# Properties predicted by machine learning for known or invented materials

TiSn3O8 (P-1), tin–titanium anti-site defect pair, charge: 0 / ML-r²SCAN / formation energy of a pair of neighbouring anti-site defects: -0.1 eV
Sc2AsO2 (I4/mmm), arsenic–scandium anti-site defect pair, charge: 0 / ML-r²SCAN / formation energy of a pair of neighbouring anti-site defects: 6.8 eV
Hg2Ag2GeO5 (P2/c), germanium–silver anti-site defect pair, charge: 0 / ML-r²SCAN / formation energy of a pair of neighbouring anti-site defects: 3.1 eV
Cu4Zr7S16 (R3m), S and Zr on each other's sites, charge: 0 / ML-r²SCAN / formation energy of a pair of neighbouring anti-site defects: 5.0 eV
In4NP3 (Amm2), nitrogen–indium anti-site defect pair, charge: 0 / ML-r2SCAN+rVV10 / formation energy of a pair of neighbouring anti-site defects: 5.1 eV
Pt2Ca (P-4), platinum–calcium anti-site defect pair, charge: 0 / ML-r²SCAN / formation energy of a pair of neighbouring anti-site defects: 3.3 eV
Sn4Y3 (Cmcm), tin–yttrium anti-site defect pair, charge: 0 / ML-r²SCAN / formation energy of a pair of neighbouring anti-site defects: 2.5 eV
Ti3ZrC4 (Cmmm), Zr and Ti on each other's sites, charge: 0 / ML-r²SCAN / formation energy of a pair of neighbouring anti-site defects: 0.1 eV
ZnCdSeS (P3m1), sulfur–zinc anti-site defect pair, charge: 0 / ML-r2SCAN+rVV10 / formation energy of a pair of neighbouring anti-site defects: 4.7 eV
Nb2KO4 (Pbcm), potassium–niobium anti-site defect pair, charge: 0 / ML-r²SCAN / formation energy of a pair of neighbouring anti-site defects: 6.2 eV
WNiCa2O6 (Fm-3m), nickel–tungsten anti-site defect pair, charge: 0 / ML-r2SCAN+U / formation energy of a pair of neighbouring anti-site defects: 3.2 eV
Sn3In14Al2Nb2Se22 (Pa-3), indium–tin anti-site defect pair, charge: 0 / ML-r2SCAN+rVV10 / formation energy of a pair of neighbouring anti-site defects: 0.3 eV
V11Sc3C12 (R-3), carbon–scandium anti-site defect pair, charge: 0 / ML-r²SCAN / formation energy of a pair of neighbouring anti-site defects: 8.8 eV
RbAuC2 (P4/mmm), C and Rb on each other's sites, charge: 0 / ML-r²SCAN / formation energy of a pair of neighbouring anti-site defects: 6.6 eV
PbSn7O16 (Immm), lead–tin anti-site defect pair, charge: 0 / ML-r²SCAN / formation energy of a pair of neighbouring anti-site defects: 0.1 eV
Ti3Ni2 (P-3m1), titanium–nickel anti-site defect pair, charge: 0 / ML-r²SCAN / formation energy of a pair of neighbouring anti-site defects: 1.5 eV
Tl2Sc7Te2 (Imm2), thallium–tellurium anti-site defect pair, charge: 0 / ML-r²SCAN / formation energy of a pair of neighbouring anti-site defects: 0.6 eV
Pt11Cu6Ga3Ta3Zr9 (P-3), gallium–copper anti-site defect pair, charge: 0 / ML-r²SCAN / formation energy of a pair of neighbouring anti-site defects: 0.6 eV
Sn8Fe7Ga (R-3c), tin–iron anti-site defect pair, charge: 0 / ML-r²SCAN / formation energy of a pair of neighbouring anti-site defects: 1.5 eV
Ca2MoS5 (P-1), Ca and Mo on each other's sites, charge: 0 / ML-r²SCAN / formation energy of a pair of neighbouring anti-site defects: 2.7 eV
RuNi2ScC (P4/mmm), carbon–nickel anti-site defect pair, charge: 0 / ML-r²SCAN / formation energy of a pair of neighbouring anti-site defects: 2.9 eV
SnBa4P (C2/c), phosphorus–barium anti-site defect pair, charge: 0 / ML-r²SCAN / formation energy of a pair of neighbouring anti-site defects: 3.7 eV
TiSb2 (Pa-3), Sb and Ti on each other's sites, charge: 0 / ML-r²SCAN / formation energy of a pair of neighbouring anti-site defects: 3.3 eV
majindeite (Mo3Mg2O8), magnesium–molybdenum anti-site defect pair, charge: 0 / ML-r2SCAN+U / formation energy of a pair of neighbouring anti-site defects: 0.9 eV
GaW (Cmcm), Ga and W on each other's sites, charge: 0 / ML-r²SCAN / formation energy of a pair of neighbouring anti-site defects: 2.1 eV
AlSbO4 (Pbcn), Al and Sb on each other's sites, charge: 0 / ML-r²SCAN / formation energy of a pair of neighbouring anti-site defects: 1.8 eV
Y3ZnN (Pm-3m), Y and Zn on each other's sites, charge: 0 / ML-r²SCAN / formation energy of a pair of neighbouring anti-site defects: 4.1 eV
Ho2Cu2In (P4/mbm), Ho and In on each other's sites, charge: 0 / ML-r²SCAN / formation energy of a pair of neighbouring anti-site defects: 1.8 eV
K6SeS2 (Immm), K and Se on each other's sites, charge: 0 / ML-r2SCAN+rVV10 / formation energy of a pair of neighbouring anti-site defects: 3.7 eV
Ag2SrS2 (P-3m1), strontium–silver anti-site defect pair, charge: 0 / ML-r2SCAN+rVV10 / formation energy of a pair of neighbouring anti-site defects: 2.0 eV
Hf5Ge3N (P63/mcm), germanium–hafnium anti-site defect pair, charge: 0 / ML-r²SCAN / formation energy of a pair of neighbouring anti-site defects: 5.3 eV
Sc5P2Te2 (Cmce), phosphorus–tellurium anti-site defect pair, charge: 0 / ML-r²SCAN / formation energy of a pair of neighbouring anti-site defects: 0.7 eV